Task: estimate the ML-r2SCAN result for orthorhombic AlGaCaGeN4 (Cmc2_1).
Answer: shear modulus μ 90 GPa

Task: estimate the ML-r2SCAN result for Ti6Pb2Si (P4/mmm).
Answer: shear modulus μ 54 GPa

Task: estimate the ML-r2SCAN+rVV10 result for triclinic YTbI2Cl2 (P-1).
Answer: shear modulus μ 11 GPa

Task: estimate the ML-r2SCAN result for hexagonal TaMg2Na3O6 (P6_3/mmc).
Answer: shear modulus μ 70 GPa

Q: What does ML-r2SCAN give for trigonal Ni7Zr4Si (P-3m1)?
A: The shear modulus μ is 76 GPa.

Q: What does ML-r2SCAN+rVV10 give for Sc37Ga14NiBi7As (P4/mmm)?
A: The shear modulus μ is 53 GPa.

Task: estimate the ML-r2SCAN result for Mn2FeB4Mo2W (Imm2).
Answer: shear modulus μ 177 GPa

Q: What does ML-r2SCAN+U give for Cu3CdMnSbO6 (C2)?
A: The shear modulus μ is 32 GPa.